Learned estimates of DFT results (not first-principles results).

compound	space group	system	theory	remark	result
TiMo/a-ZrO2	-	-	ML-r²SCAN	a learned potential made the glass	work per unit area to separate the interface without relaxation 3.88 J/m^2
Mo2P3H3SO18	Cmc21	-	ML-r²SCAN	-	high-frequency dielectric constant 2.89
NaLiHfBr6(10-12) slab	P-31c	-	ML-r2SCAN+rVV10	-	surface energy per unit area 0.21 J/m^2
Zr2Rh on InGaAs2(110)	-	-	ML-r²SCAN	-	specific interface energy γi -0.34 J/m^2
amorphous Si76B17Zr7 oxide	-	-	ML-r2SCAN+rVV10	a learned potential made the glass	ΔEf -2.94 eV per atom
SrCaHf4Ga4S16	R-3c	-	ML-HSE	-	predicted VBM–CBM gap 2.56 eV
Sc4RuRh	P4/mmm	(Sc_Rh + Rh_Sc) defect complex, charge: 0	ML-r²SCAN	-	antisite pair formation energy (nearby sites) 1.98 eV
AlV7Zn2N3	Pm	-	ML-r²SCAN	-	predicted VBM–CBM gap 0.00 eV
amorphous Zr51Mo40La9 oxide	-	-	ML-r2SCAN+rVV10	a learned potential made the glass	Young's modulus (Y) 83 GPa
interface of AlSb0.125As0.875 with Mg0.25Zn0.75Se on a (001) GaAs substrate	-	-	ML-HSE06 + SOC	this method failed a lab check	conduction band offset of Zn0.75Mg0.25Se with respect to AlAs0.875Sb0.125 -0.09 eV
Zr3B2CS2	P3m1	neutral sulfur vacancy (VS), S-rich	ML-r2SCAN+rVV10	-	defect formation enthalpy ΔHf 3.97 eV
Sr2Pd3CuAl4	P-4m2	-	ML-GGA-PBEsol	-	predicted VBM–CBM gap 0.00 eV
KZnGa2As3	P-1	-	ML-r²SCAN	-	predicted VBM–CBM gap 0.67 eV
Na4MoO5	P-1	-	ML-r²SCAN	-	predicted VBM–CBM gap 3.20 eV
cobalt disilicide (111) [Fm-3m]/strontium hafnate (010) [Pnma] stack	-	-	ML-r2SCAN+rVV10	this method failed a lab check	work per unit area to separate the interface into two free surfaces 1.49 J/m^2
LiScGeS3	P-1	-	ML-HSE	-	predicted VBM–CBM gap 1.80 eV